{"formula": "Ge2 Hf5 O20 Si3", "sg": "I41/amd", "case": "O vacancy (VO), in the growth that favours it most", "xc": "ML-r²SCAN with HSE06 band edges", "remark": "further charges may be stable", "midgap formation energy [eV]": 1.95}
{"formula": "Al6CON4", "sg": "P21", "case": "C vacancy, in the growth that favours it most", "xc": "ML-r²SCAN with HSE06 band edges", "remark": "further charges may be stable", "midgap formation energy [eV]": 2.58}
{"formula": "TiCoSb (titanium cobalt antimonide)", "sg": "F-43m", "case": "Al atom occupying a Sb lattice site (AlSb), in the growth that favours it most", "xc": "ML-r²SCAN with HSE06 band edges", "remark": "further charges may be stable", "midgap formation energy [eV]": 1.05}
{"formula": "bismutocolumbite (bismuth niobate)", "case": "Bi interstitial (Bi(i)), in the growth that favours it most", "xc": "ML-r²SCAN with HSE06 band edges", "remark": "further charges may be stable", "midgap formation energy [eV]": 1.58}
{"formula": "Cl5 Sr1 Y1", "sg": "C2/c", "case": "Ga atom occupying an Y lattice site (GaY), in the growth that favours it most", "xc": "ML-r²SCAN with HSE06 band edges", "remark": "further charges may be stable", "midgap formation energy [eV]": 1.19}
{"formula": "Mg2GeO4 (magnesium orthogermanate)", "sg": "Imma", "case": "Li atom occupying a Mg lattice site (LiMg), in the growth that favours it most", "xc": "ML-r²SCAN with HSE06 band edges", "remark": "further charges may be stable", "midgap formation energy [eV]": 0.79}
{"formula": "Mg4 O9 Ta2", "sg": "P-3c1", "case": "Al interstitial (Al(i))", "xc": "an ML model of the study of a defect (r²SCAN, against HSE06's band edges)", "remark": "further charges may be stable", "defect formation enthalpy at mid-gap E_F under the growth conditions most favourable to the defect [eV]": -0.57}
{"formula": "zinc-blende boron antimonide", "case": "B interstitial (B(i)), in the growth that favours it most", "xc": "ML-r²SCAN with HSE06 band edges", "remark": "further charges may be stable", "midgap formation energy [eV]": 5.00}
{"formula": "CaO2 (calcium peroxide)", "sg": "I4/mmm", "case": "Y atom occupying a Ca lattice site (YCa)", "xc": "an ML model of the study of a defect (r²SCAN, against HSE06's band edges, with one trapped carrier's self-interaction removed)", "remark": "further charges may be stable", "defect formation enthalpy at mid-gap E_F under the growth conditions most favourable to the defect [eV]": 0.61}
{"formula": "Ag2Al2Te3S", "sg": "C2", "case": "Mg on Al's site, in the growth that favours it most", "xc": "ML-r²SCAN+rVV10 with HSE06 band edges", "remark": "further charges may be stable", "midgap formation energy [eV]": 0.48}
{"formula": "As1 Be1 Ga1 Te1", "sg": "R3m", "case": "H interstitial (H(i))", "xc": "an ML model of the study of a defect (r²SCAN, against HSE06's band edges)", "remark": "further charges may be stable", "defect formation enthalpy at mid-gap E_F under the growth conditions most favourable to the defect [eV]": 2.04}
{"formula": "BaPtO3 (barium platinate)", "sg": "Pnma", "case": "N atom occupying an O lattice site (NO), in the growth that favours it most", "xc": "ML-r²SCAN with HSE06 band edges", "remark": "further charges may be stable", "midgap formation energy [eV]": 3.26}